These calculated values have been blurred a little, so none is exact

Formula, Space group, System, Functional, Remark, Result
cubic Sc2O3, Ia-3, N_O-Zr_Sc complex, approximate HSE06, -, +2/+1 ionization level above the VBM 1.31 eV
β-Si3N4, -, O_i defect paired with a single H interstitial at nearest-neighbour distance, approximate HSE06, the host may rearrange around H_i–O_i(-1), transition level for -1/-3 relative to the VBM 4.97 eV
wurtzite GaN, P63mc, carbon on the gallium site next to a C_N substitution, approximate HSE06, -, location of ε(+1/0) above the valence band edge 0.85 eV
polar orthorhombic HfO2, -, missing O atom beside a Ti atom occupying a Hf site, approximate HSE06, -, transition level for -1/-2 relative to the VBM 5.58 eV
BN, F-43m, complex of a boron vacancy and a missing nitrogen atom, approximate HSE06, -, -1/-2 level relative to the VBM 2.79 eV
w-AlN, -, nearest-neighbor pair of Hf on the Al site and a Ca atom occupying an Al site, approximate HSE06, at or just beyond a band edge in HSE06, thermodynamic -1/-2 level above the valence band 5.81 eV
anatase TiO2, I41/amd, N on O's site next to N on O's site, approximate HSE06, a level of N_O–N_O may be missing, transition level above valence band (+4/+2) 3.37 eV
2H-WSe2, P63/mmc, 1NN complex of the W vacancy with N on the Se sublattice, approximate HSE06, -, transition level above valence band (-1/-2) 1.1 eV
alpha-Al2O3, -, Ti atom occupying an Al site beside Si at an Al site, approximate HSE06, -, ε(-2/-3) − E_V 7.92 eV
α-quartz SiO2, -, complex of S at an O site and the O vacancy, approximate HSE06, S_O–v_O(-2) has rearranged away from the named sites; the host may rearrange around S_O–v_O(-2), position of the -1/-2 level above the VBM 7.22 eV
β-Ga2O3, -, complex of substitutional C on the O site and Fe at a site normally held by Ga at nearest-neighbour separation, approximate HSE06, the host may rearrange around C_O–Fe_Ga(+5); C_O–Fe_Ga(+5) may not be converged, transition level above valence band (+5/+3) 1.9 eV
"crystalline InGaZnO4, with Ga and Zn ordered in rows", -, Sn on the In site paired with substitutional Zn on the Ga sublattice, approximate HSE06, -, transition level above valence band (+1/0) 0.1 eV